## Ba₃SrCu₃Sb₃Se₁₁ (space group P1̄), (001) surface plane
ML-r2SCAN+rVV10 results
surface formation energy: 0.42 J/m^2